According to ML-r2SCAN with HSE06 band edges, a TiCr2/InP(001) stack (remark: this method failed a lab check) has a barrier height Φ_Bn of 0.36 eV.
According to ML-r2SCAN meta-GGA, As2La2Mg3 (C2/m, #12) has an estimated bandgap energy of 0.00 eV.
According to ML-r2SCAN+D3, amorphous Sb-As-Si-S (26 at.% As, 11 at.% Si and 8 at.% S, balance Sb) (remark: a learned potential made the glass) has a form. energy of 0.01 eV atom⁻¹.
According to ML-r2SCAN+rVV10 with HSE06 band edges, the point defect Ag_Te in CdTe2Zn (Cm, #8) (in the growth that favours it most) (remark: further charges may be stable) has a defect formation energy at mid-gap of 1.91 eV.